| formula | space group | case | method | result |
|---|---|---|---|---|
| Sc3Ni2Rh | P4/mmm | - | ML-r2SCAN | elastic tensor component C12 90 GPa |
| IrBiS | Pca21, orthorhombic | - | ML-r2SCAN | integrated intensity of the strongest infrared absorption band 139 km/mol |
| Y3Cu6Sn5 | Immm | - | ML-r2SCAN | ΔH_f (incl. SOC) -0.44 eV/atom |
| In2Sb2O5Cl2 | P-1, triclinic | (010)-oriented surface | ML-r²SCAN+rVV10 | estimated energy gap at the surface 2.98 eV |
| Sr3GeS4 | Pmm2, orthorhombic | - | ML-r²SCAN+rVV10 | elastic tensor component C33 96 GPa |
| BaCa3Co4O12 | P1 | - | ML-r²SCAN+U and PBEsol+U | refractive index anisotropy (Δn) 0.904 |
| TcK2Br4Cl2 | I4/mmm, tetragonal | - | ML-r²SCAN+rVV10 | hole mass parallel to the c-axis 2.06 m_e |
| BaFeNiLaO5 | P21/m, monoclinic | - | ML-r²SCAN+U | energy advantage of parallel spin alignment over the best alternative arrangement -151 meV per magnetic atom |
| Co3ZnZrLi3Se4O24 | P-31c, trigonal | - | ML-r²SCAN+U and HSE06 | integrated intensity of the strongest infrared absorption band 7285 km/mol |
| Ga3AsTe6 | P21/m, monoclinic | - | ML-HSE06 | estimated band-gap energy (incl. SOC) 0.12 eV |
| Fe2Pd3Au | P4/mmm | - | ML-r2SCAN | imaginary dielectric function ε_2(633 nm) 22.0 |
| Ho3NdSe6 | P21/m, monoclinic | at a temperature of 300 K | ML-r2SCAN | lattice heat diffusivity 1.59 mm²/s |
| Ca8Co5Sr | F-43m, cubic | - | ML-r2SCAN | volume magnetization μ_0M 0.064 T |
| CaMgFe3 | Cmcm | - | ML-r2SCAN | spectral reflectance R(λ) at 550 nm 53.2 % |
| MnCdSe2 | I-42d, tetragonal | - | ML-r²SCAN+rVV10 | hole effective mass m_h* in the (001) plane 1.37 m_e |
| Cu2Pt9Rh | P3, trigonal | - | ML-r2SCAN | absorption cross section per unit volume of a small sphere in water from 400 to 700 nm 11.8 μm²/μm³ |
| ZrZnSr2O6 | I4/m, tetragonal | - | ML-r2SCAN | elastic tensor component C44 48.6 GPa |
| AuNi27CuGa10Ta | F-43m, cubic | - | ML-r2SCAN | reflectivity at the dip 45.1 % |
| V4LiNaH2O12 | P-3m1, trigonal | - | ML-r2SCAN | electron density-of-states effective mass 6.9 m_e |
| AuIrScY | P4mm, tetragonal | - | ML-r2SCAN | average interband ε₂ between 800 and 2500 nm 24.7 |
| interface between Na(110) and MoSi2(001) | - | - | ML-r²SCAN+rVV10 | interface spacing 2.20 Å |
| Sr12H8CdP4O2 | P21/c, monoclinic | - | ML-r²SCAN with spin–orbit coupling | linear-in-k valence-band spin-splitting parameter 0.0000 eV Å |
| Fe3Co4V2 | C2/m, monoclinic | - | ML-r2SCAN | resistivity–mean free path product along the worst axis 15.7 ×10⁻¹⁶ Ω m² |
| Y4O3N2 | Cmcm | - | ML-r2SCAN | Young's modulus E 180 GPa |